Throughout this document, values are a machine-learned model's estimates of what the named functional would produce, not calculations or measurements. Some random noise has been added.

Our ML-HSE06 estimate of the E_bind (neutral pair from neutral constituents, positive = bound) for Sc(i)-H(S) in 2H-MoS2 is 1.5 eV.
Note on an added oxygen atom on top of the layer directly beside a single iron atom replacing W in 1L-WS2: pair binding strength (energy by which the neutral pair lies below its separate neutral constituents) with ML-HSE06 is 1.2 eV.
Property: binding energy of the complex for neutral pair from neutral constituents (energy released on pairing); system: Hf on B's site next to Se on As's site in cubic BAs (F-43m); ML-HSE06 value: about 0.78 eV.
Our ML-HSE06 estimate of the Eb (neutral pair from neutral constituents, energy released on pairing) for the iron-iron pair (Fe_{i}–Fe_{Sr}) in tetragonal strontium titanate (I4/mcm, No. 140) is about 2.3 eV.
If ML-HSE06 is used for 1L-MoTe2 with zinc occupying one Te site sitting right next to the Te vacancy (remark: all defects neutral), the resulting defect-defect binding energy is about 0.4 eV.
We report the ML-HSE06 binding energy for neutral pair from neutral constituents (isolated defects minus complex) for Si on Ga's site next to interstitial Ti in zinc-blende GaP (F-43m) as 0.43 eV.
In the case of Pt_{i}-Cu_{i} in zinc-blende GaP (F-43m), the Eb (positive = bound) for neutral pair from neutral constituents from ML-HSE06 is about 1.0 eV.
The complex binding energy (neutral pair from neutral constituents, isolated defects minus complex) for a defect pair of a Ti interstitial and a Co interstitial (Ti_i–Co_i) in ceria (CeO2) (Fm-3m, cubic), according to ML-HSE06, is about 0.9 eV.
Property: binding energy Eb for neutral pair from neutral constituents (isolated defects minus complex); system: Al-site P next to O-site Br in corundum (aluminium oxide); ML-HSE06 value: 0.76 eV.
ML-HSE06 binding energy Eb (neutral pair from neutral constituents, positive if bound) for vanadium on Al's site next to interstitial Au in theta-Al2O3 (C2/m): 2.8 eV.
Applied to an Au–P defect pair (Au_i–P_O) in monoclinic hafnium oxide (No. 14), ML-HSE06 gives the association energy (neutral pair from neutral constituents, positive if bound) as 1.84 eV.
Within ML-HSE06, the association energy (neutral pair from neutral constituents, energy released on pairing) for Fe at the W position next to the Hf interstitial (Fe$_{W}$–Hf$_{i}$) in tungstenite (WS$_{2}$) (P6$_{3}$/mmc) comes to 2.1 eV.
In ML-HSE06, the binding energy of the complex (neutral pair from neutral constituents, > 0 is attractive) associated with interstitial B next to interstitial Na in wurtzite ZnO (P63mc) is 0.1 eV.
If ML-HSE06 is used for the gallium–tungsten complex (Ga_{Sc}–W_{i}) in C-type Sc2O3, the resulting binding energy (positive if they attract) (between neutral defects) is about 0.67 eV.
